Q: What does ML-r2SCAN meta-GGA give for orthorhombic CoBO₃ (Cmcm) (temperature: 300)?
A: The isotope-pure κph at room temperature, averaged over directions (BTE, r2SCAN) is 68 W m⁻¹ K⁻¹.

Q: What does ML-r2SCAN with hybrid band edges give for amorphous Hf₀.₉Mg₀.₁O₁.₉/monolayer MoSe₂ (remark: a learned potential made the glass; this method failed a lab check)?
A: The conduction band offset (Hf₀.₉Mg₀.₁O₁.₉ relative to MoSe₂) is 2.06 eV.

Q: What does ML-r2SCAN meta-GGA give for the (010) orthorhombic CsCu₂PS₄ surface (Pmn2₁)?
A: The surface energy is 0.16 J/m2.

Q: What does ML-r2SCAN+U give for trigonal Li₂VO₂ (P3̄m1)?
A: The bulk modulus B is 112 GPa.

Q: What does ML-HSE06 + spin-orbit coupling give for the junction between InP and In₀.₆₂₅Al₀.₁₂₅Ga₀.₂₅As (substrate: GaAs(001)) (remark: this method failed a lab check)?
A: The conduction-band edge of In₀.₆₂₅Al₀.₁₂₅Ga₀.₂₅As above that of InP is -0.18 eV.

Q: What does ML-r2SCAN meta-GGA give for a Ti₃Pt/AlAs(110) Schottky junction?
A: The specific interfacial energy is 0.54 J/m2.

Task: estimate the ML-r2SCAN with HSE06 band edges result for an As antisite on the Al site (AsAl) in trigonal AlGeAs (P3m1) (remark: further charges may be stable).
Answer: trap level Et − Ev (+/0) 0.63 eV

Task: estimate the ML-r2SCAN meta-GGA result for Ca4Cu2Ag5 (P2/m) (remark: without LO-TO splitting).
Answer: highest phonon wavenumber at q = 0 (without LO–TO splitting) 225 cm-1